These calculated values have been blurred a little, so none is exact.

The approximate HSE06 functional places the (0/-) defect level below the bottom of the conduction band for Si incorporated on the B sublattice paired with a vacancy on the B sublattice in zinc-blende boron arsenide at about 1.0 eV.
What does approximate dielectric-dependent hybrid + spin-orbit coupling give for the hole barrier from K0.5Ag0.5Ta0.75Nb0.25O3 into LaScO3 of K0.5Ag0.5Ta0.75Nb0.25O3/LaScO3 on GdScO3(001)? 0.30 eV.
The segregation energy relative to the bulk that approximate r2SCAN (VASP, relaxed) assigns to Se substituting for Si in atomic layer 1 of the interface between amorphous Co0.50Si0.50 and Si (site 1, coordinated by 1 Co and 3 Si, sample 2) is about -1.57 eV.
According to approximate HSE06, the pair binding energy (positive = bound) for neutral defects for B incorporated on the Si sublattice paired with C incorporated on the Si sublattice in alpha-quartz silica equals about 1.3 eV.
Approximate r²SCAN puts the substitutional impurity energy in the bulk of the silicon, referenced to the principal interfacial site for substitutional Al on the Si site at the GaP/Si(001) interface (1.69×10¹⁴ atoms/cm²) at about 1.05 eV.
Within the approximate r²SCAN approximation, the intergranular segregation free energy for the Se impurity in Ti at T = 900 K takes the value -0.73 eV.
Here the electron barrier from GaAs into GaP0.625Sb0.375 for the GaAs/GaPSb (Sb content 37.5%) heterojunction on a (110) GaAs substrate is given by approximate HSE06 + spin-orbit coupling as 0.4 eV.
Result for Ta incorporated on the Hf sublattice paired with a vacancy on the Zr sublattice in HfZrO4 (HZO) (Pc, No. 7, atomically ordered alloy) (remark: Ta_Hf–v_Zr can rearrange into a lower defect), approximate HSE06 level, metastable (-/2-) defect level below the bottom of the conduction band: 3.17 eV.
Approximate HSE06 (4+/2+) defect level above the top of the valence band for La incorporated on the Hf sublattice paired with N incorporated on the O sublattice in HfZrO4 (HZO) (Pc, No. 7, atomically ordered alloy) (remark: La_Hf–N_O(+4) has rearranged away from the named sites; La_Hf–N_O(+4) may not be converged): 0.99 eV.
